# Values estimated by a neural network

ML-r²SCAN predicts that SrIn3Bi in P4/nmm has a total density of states (TDOS) at EF of 0.399 per eV per atom.

ML-r²SCAN+rVV10 gives orthorhombic AgSc2PtAs2 in Cmc21, #36 a total density of states (TDOS) at EF of 0.334 per eV per atom.

ML-r²SCAN gives monoclinic Ca2MgRuO6 in P21/c, #14 a total density of states (TDOS) at EF of 0.399 per eV per atom.

ML-r²SCAN gives Ca4BaGa5 in P4/mmm a total density of states (TDOS) at EF of 0.476 per eV per atom.